Estimated by a model fitted to DFT

ML-estimated r2SCAN+rVV10 predicts that the Mg4Ta2O9 (0001)/Sr3P2O8 (0001) interface has an ideal work of separation of 1.66 J m⁻². ML-estimated r2SCAN+rVV10 gives the Pt2Ge (11-21)/FeP2 (001) interface (remark: this method failed a lab check: work of separation) an ideal work of separation of 2.86 J m⁻². ML-estimated r2SCAN+rVV10 gives the PdSi (111)/Ba (110) interface (remark: this method has passed no lab check, and failed one on pairs that react) an ideal work of separation of 2.12 J m⁻². ML-estimated r2SCAN+rVV10 predicts that Pm-3m VIr3(111) on P63/mmc Mo2GaC(0001) has an ideal work of separation of 5.87 J m⁻². ML-estimated r2SCAN+rVV10 gives Fm-3m Co2MnSi(111) on I4/mmm HfH2(112) an ideal work of separation of 3.53 J m⁻². ML-estimated r2SCAN+rVV10 predicts that the Pt (111)/GaAs (110) interface (remark: this method failed a lab check: work of separation) has an ideal work of separation of 2.57 J m⁻². ML-estimated r2SCAN+rVV10 gives Pm-3m SmRh(100) on P63/mmc Tc(10-11) an ideal work of separation of 4.49 J m⁻². ML-estimated r2SCAN+rVV10 gives the VTc (100)/Mo3Ge (100) interface an ideal work of separation of 5.19 J m⁻². ML-estimated r2SCAN+rVV10 predicts that I4/mmm NbGa3(101) on P63/mmc Ho(0001) has an ideal work of separation of 3.2 J m⁻². ML-estimated r2SCAN+rVV10 gives Pnma PtGe(001) on P63/m Si3N4(10-10) (remark: this method failed a lab check: work of separation) an ideal work of separation of 2.12 J m⁻². ML-estimated r2SCAN+rVV10 gives the Rb2Te (111)/AlGaN2 (010) [wurtzite (10-10)] interface an ideal work of separation of 0.79 J m⁻². ML-estimated r2SCAN+rVV10 gives the Ta2GaC (0001)/CoGe (100) interface an ideal work of separation of 4.19 J m⁻². ML-estimated r2SCAN+rVV10 gives the PdCoO2 (0001)/As2Se3 (010) interface (remark: this method failed a lab check: work of separation) an ideal work of separation of 2.37 J m⁻². ML-estimated r2SCAN+rVV10 predicts that the GaP (110)/Cu3TaSe4 (110) interface has an ideal work of separation of 0.85 J m⁻². ML-estimated r2SCAN+rVV10 predicts that the SrMoO4 (001)/Bi2GeO5 (100) interface has an ideal work of separation of 1.07 J m⁻². ML-estimated r2SCAN+rVV10 gives the Rb2S (110)/AlGaAs2 (112) [zincblende (110)] interface an ideal work of separation of 0.88 J m⁻². ML-estimated r2SCAN+rVV10 predicts that the Mg (10-11)/CuAl2 (101) interface has an ideal work of separation of 1.8 J m⁻². ML-estimated r2SCAN+rVV10 gives the ScRh3 (100)/NbPd3 (001) interface an ideal work of separation of 6.7 J m⁻². ML-estimated r2SCAN+rVV10 gives the YSi (010)/SrTiO3 (110) interface (remark: this method failed a lab check: work of separation) an ideal work of separation of 1.44 J m⁻². ML-estimated r2SCAN+rVV10 predicts that the PtSn (10-10)/Ir2Si (001) interface has an ideal work of separation of 2.86 J m⁻². ML-estimated r2SCAN+rVV10 predicts that the Ni3B (001)/Cu (110) interface has an ideal work of separation of 3.72 J m⁻². ML-estimated r2SCAN+rVV10 gives the V2AlC (0001)/TiRe (110) interface an ideal work of separation of 6.07 J m⁻². ML-estimated r2SCAN+rVV10 predicts that F-43m AlSb(111)A on P63mc CuI(0001)B has an ideal work of separation of 0.96 J m⁻². ML-estimated r2SCAN+rVV10 gives Fm-3m Ag(110) on R-3m YOF(0001) (remark: this method failed a lab check: work of separation) an ideal work of separation of 0.46 J m⁻².